A fitted model's guesses for possibly hypothetical materials (not first-principles results)

[ML-r²SCAN+rVV10] P63/mmc Hf(0001) on Pm-3m BaZrO3(100) (remark: this method failed a lab check): work of separation = 2.10 J m-2
[ML-r²SCAN+rVV10] GaS(0001) grown on Bi2O3(10-1) (remark: this method failed a lab check): work of separation = 0.24 J m-2
[ML-r²SCAN+rVV10] AlP(111)B grown on ScAlN2(010) [wurtzite (10-10)] (remark: this method failed a lab check): work of separation = 2.26 J m-2
[ML-r²SCAN+rVV10] CoF2(100) grown on AlGaN2(100) [wurtzite (11-20)] (remark: this method failed a lab check): work of separation = 2.39 J m-2
[ML-r²SCAN+rVV10] Pm-3m K3AuO(110) on Pnna GeAsSe(001) (remark: this method failed a lab check): work of separation = 0.35 J m-2
[ML-r²SCAN+rVV10] Ti2AlC(0001) grown on SrTiO3(100) (remark: this method failed a lab check): work of separation = 3.23 J m-2
[ML-r²SCAN+rVV10] PbSe(100) grown on β-MoTe2(001) (remark: this method failed a lab check): work of separation = 0.38 J m-2
[ML-r²SCAN+rVV10] Pm-3n V3Si(111) on Fm-3m CeO2(111) (remark: this method failed a lab check): work of separation = 3.12 J m-2
[ML-r²SCAN+rVV10] Cmc21 Ca3Ti2O7(110) on P63/mmc CuAlO2(11-20) (remark: this method failed a lab check): work of separation = 1.48 J m-2
[ML-r²SCAN+rVV10] ZrOS(100) grown on HgF2(111) (remark: this method failed a lab check): work of separation = 2.02 J m-2
[ML-r²SCAN+rVV10] Cmcm ZrSi2(001) on I-42d CuBS2(101) (remark: this method failed a lab check): work of separation = 1.55 J m-2
[ML-r²SCAN+rVV10] MgTiO3(01-12) grown on SrTl(100) (remark: this method failed a lab check): work of separation = 1.25 J m-2
[ML-r²SCAN+rVV10] Fe2B(101) grown on ε-GaSe(0001) (remark: this method failed a lab check): work of separation = 0.71 J m-2
[ML-r²SCAN+rVV10] WC(10-11) grown on BaWO4(001) (remark: this method failed a lab check): work of separation = 1.69 J m-2
[ML-r²SCAN+rVV10] I4/mmm Sr2ZnN2(001) on P63/mmc Ti3Al(10-10) (remark: this method failed a lab check): work of separation = 2.43 J m-2
[ML-r²SCAN+rVV10] BeTe(110) grown on ThNiSn(110) (remark: this method failed a lab check): work of separation = 1.29 J m-2
[ML-r²SCAN+rVV10] FePt(001) grown on Mg2NF(101) (remark: this method failed a lab check): work of separation = 1.51 J m-2
[ML-r²SCAN+rVV10] CaSnF6(01-12) grown on ZnO(10-10) (remark: this method failed a lab check): work of separation = 0.87 J m-2
[ML-r²SCAN+rVV10] RbLuSe2(0001) grown on cubic GeTe(110), coincidence cell 2 (remark: this method failed a lab check): work of separation = 0.31 J m-2
[ML-r²SCAN+rVV10] Mo3B2(100) grown on orthorhombic BiVO4(010) (remark: this method failed a lab check): work of separation = 2.15 J m-2
[ML-r²SCAN+rVV10] Fm-3m ThP(100) on Fm-3m ZrO2(111) (remark: this method failed a lab check): work of separation = 1.11 J m-2
[ML-r²SCAN+rVV10] P63/mmc Mg(0001) on P6/mmm LaCu2(10-11) (remark: this method failed a lab check): work of separation = 1.66 J m-2
[ML-r²SCAN+rVV10] Ba2OTe(001) grown on ZrCoBi(100) (remark: this method failed a lab check): work of separation = 0.97 J m-2
[ML-r²SCAN+rVV10] SnO2(110) grown on Sc2S3(001) (remark: this method failed a lab check): work of separation = 1.05 J m-2
[ML-r²SCAN+rVV10] MgF2(100) grown on Ge2Sb2Te5(0001) (remark: this method failed a lab check): work of separation = 0.18 J m-2
[ML-r²SCAN+rVV10] P63mc BeO(10-10) on R-3m Bi2Te3(0001) (remark: this method failed a lab check): work of separation = 0.30 J m-2
[ML-r²SCAN+rVV10] YB2(10-11) grown on BaNb4O6(001) (remark: this method failed a lab check): work of separation = 1.82 J m-2
[ML-r²SCAN+rVV10] R-3m Ti8C5(0001) on P-43m Cu3TaSe4(110) (remark: this method failed a lab check): work of separation = 2.73 J m-2
[ML-r²SCAN+rVV10] LaGa2(10-12) grown on AgScO2(0001), coincidence cell 3 (remark: this method failed a lab check): work of separation = 3.17 J m-2
[ML-r²SCAN+rVV10] LiTl(110) grown on BiTaO4(100), coincidence cell 2 (remark: this method failed a lab check): work of separation = 1.46 J m-2
[ML-r²SCAN+rVV10] CsF(100) grown on Sr2SnS4(010) (remark: this method failed a lab check): work of separation = 0.51 J m-2
[ML-r²SCAN+rVV10] I4/mmm HfH2(101) on Fm-3m Cu(100) (remark: this method failed a lab check): work of separation = 2.71 J m-2